Surrogate-model predictions

Formula; Functional; Remark; W_sep [J m-2]
B-terminated CuAl2-structured Ta2B(001)/Be(0001) interface; ML-predicted r²SCAN+rVV10; this method has passed no lab check, and failed one on pairs that react; 3.9
film of ferroelectric orthorhombic HfO2(110) on hexagonal MoS2(0001); ML-predicted r²SCAN+rVV10; -; 0.5
Pnnm CrB4(101) on F-43m BeTe(100); ML-predicted r²SCAN+rVV10; this method failed a lab check: work of separation; 1.6
Cmc21 K2Se3(110) on I41/a CaMoO4(112); ML-predicted r²SCAN+rVV10; -; 0.6
Fm-3m YB12(100) on R-3m CaCN2(01-12); ML-predicted r²SCAN+rVV10; this method failed a lab check: work of separation; 1
FeB-structured ZrSi(210)/Au(111) interface; ML-predicted r²SCAN+rVV10; this method has passed no lab check, and failed one on pairs that react; 2.5
film of tetragonal Sn(101) on orthorhombic ThSe2(101); ML-predicted r²SCAN+rVV10; this method failed a lab check: work of separation; 0.4
film of cubic VN(100) on monoclinic MgGeO3(110); ML-predicted r²SCAN+rVV10; this method failed a lab check: work of separation; 0.8
film of hexagonal NbAu2(11-20) on tetragonal CoSn2(100); ML-predicted r²SCAN+rVV10; -; 2.4
film of rhombohedral Ni3C(01-12) on trigonal Ti6O(0001); ML-predicted r²SCAN+rVV10; -; 5.2
film of tetragonal CoSn2(100) on A15 Cr3Si(110); ML-predicted r²SCAN+rVV10; -; 3.8
film of C49 ZrSi2(021) on D03 Fe3Al(110); ML-predicted r²SCAN+rVV10; -; 3.3
film of tetragonal Ta5Si3(110) on cubic CoAl(111); ML-predicted r²SCAN+rVV10; -; 5.1
zircon-structured HfSiO4(101)/Rh(001) interface; ML-predicted r²SCAN+rVV10; this method failed a lab check: a work of adhesion's change between two substrates; 1.8
film of orthorhombic Ru2Si(001) on trigonal CaZn2P2(10-11); ML-predicted r²SCAN+rVV10; this method failed a lab check: work of separation; 1.9
film of rock-salt LaBi(100) on bcc W(110); ML-predicted r²SCAN+rVV10; -; 2.3